Estimates, from a fitted model

# ML-estimated Debye temperature [kelvins]; ML-estimated Young's modulus [gigapascals]; ML-estimated atomic volume [Å³]; ML-estimated bulk modulus [gigapascals]
LaScO 310 105 20.6 75
Ba0.95Sr0.05NaP 257 54 28.5 35.8
Y2H8S3O16 386 55 10.48 49.9
Ce2Re3P5 337 208 17.29 153
Ir0.58Rh0.36Se1.99Te0.01 (Pa-3, no. 205) 239 117 18.64 121
SrRu4N12 (Im-3, no. 204) 507 209 10.97 174
TiZnSb2Pt2 253 123 19.71 124
Fe0.258Co0.602Te 224 75 19.87 55
Tm4PtZr12 226 92 24.0 81
BeTl2O2 173 40.0 17.93 32.5
Nd2Ho 166 47.3 32.8 36.4
Nb1.12Al2.88 624 254 15.92 134
LaNiRh2 242 118 17.22 134
Pr2Ge2Mo3H2O17 356 90 12.97 81
B2W5P 405 398 12.26 333
Ni0.95Pd0.05Bi3 131 47.0 26.0 49.8
BiW3 228 188 17.81 182
In0.01GaNi0.495Co0.495 378 166 12.15 165
Ir0.336Cu0.504Ru0.06Os0.1 334 246 13.12 233
BaRhO 243 92 19.14 94
InCdRh2 (Fm-3m, no. 225) 297 163 16.20 161
BaOs2 (Fd-3m, no. 227) 155 92 21.0 124
LaRh2Zr2 186 64 21.7 95
NaMn4Cu3O12 605 240 9.33 203